Estimates, from a fitted model

# ML-estimated thermal conductivity [W/(m K)]; ML-estimated volume per atom V₀ [Å³]; ML-estimated temperature of fusion [kelvins]
Zn$_{0.92}$Cd$_{0.08}$GeP$_2$, 19.4, 20.3, 1264
CrSb$_4$Si$_3$, 6.7, 24.3, 874
Ni$_2$Ge (dinickel germanide), 22.0, 11.61, 1310
Li2V3O7.6Cl0.4, 2.25, 12.38, 1178
LiAlS2, 10.4, 19.69, 1498
BaIn$_{1.2}$Ga$_{0.8}$GeS$_6$, 0.80, 24.4, 1256
EuGaO, 2.73, 18.29, 1588
Rb3HBr3Cl, 0.74, 33.4, 660
Ag$_3$NbS$_{3.9}$Se$_{0.1}$ (space group #215), 1.02, 25.3, 1137
LiY$_{0.8}$Lu$_{0.2}$F$_4$, 4.51, 11.87, 1109
BiNaO$_{12}$P$_4$, 1.84, 13.07, 1069
Mo$_3$N$_4$, 18.9, 10.25, 2011
HoAgSe2 (space group P212121), 0.84, 24.6, 1414
KLuSe$_8$Te$_2$, 0.71, 28.8, 869
Tl3SbO3, 0.82, 21.2, 760
Tl$_2$Se$_3$ (thallium(III) selenide), 0.54, 28.1, 645